Nb$_{2}$O in I4$_{1}$/amd, #141
functional: ML-DFT (r2SCAN)
predicted electronic band gap: 0.00 eV

B$_{6}$PbS$_{7}$Se$_{4}$ in P$\bar{1}$, #2
functional: ML-r²SCAN+rVV10
predicted electronic band gap: 1.00 eV

B$_{14}$Mg$_{6}$O$_{42}$TcZr$_{7}$ in R$\bar{3}$, #148
functional: ML-DFT (r2SCAN)
predicted electronic band gap: 1.47 eV

AgAl$_{2}$Au in Fm$\bar{3}$m, #225
functional: ML-DFT (PBEsol)
predicted electronic band gap: 0.00 eV

I$_{6}$Ta$_{5}$Ti$_{5}$ in Amm2, #38
functional: ML-DFT (r2SCAN)
predicted electronic band gap: 0.00 eV

CuMgSn$_{2}$ in Pm, #6
functional: ML-DFT (r2SCAN)
predicted electronic band gap: 0.00 eV

AgS$_{5}$Y$_{7}$ in Cmcm, #63
functional: ML-DFT (r2SCAN)
predicted electronic band gap: 0.00 eV

Ba$_{3}$PdZn$_{3}$ in Imma, #74
functional: ML-DFT (r2SCAN)
predicted electronic band gap: 0.00 eV

Cd2FeTi3(VO4)6 in P1
functional: ML-r²SCAN+U
predicted electronic band gap: 0.98 eV

Nb12ZnGaSnPd in R3
functional: ML-DFT (r2SCAN)
predicted electronic band gap: 0.00 eV

Ra(OH)2 in P21/c
functional: ML-r²SCAN+rVV10
predicted electronic band gap: 4.68 eV

Ga$_{4}$LaPd in Cmcm, #63
functional: ML-DFT (r2SCAN)
predicted electronic band gap: 0.00 eV

Cs$_{2}$CuGa$_{2}$In$_{3}$Se$_{2}$Te$_{7}$ in P$\bar{1}$, #2
functional: ML-r²SCAN+rVV10
predicted electronic band gap: 1.41 eV

CS$_{32}$Sb$_{7}$V$_{24}$ in Cm, #8
functional: ML-r²SCANh
predicted electronic band gap: 0.54 eV

Mn3Co in P63/mmc
functional: ML-DFT (r2SCAN)
predicted electronic band gap: 0.00 eV

Co$_{4}$Cr$_{2}$Mg$_{9}$Ru$_{3}$ in P$\bar{3}$m1, #164
functional: ML-DFT (r2SCAN)
predicted electronic band gap: 0.00 eV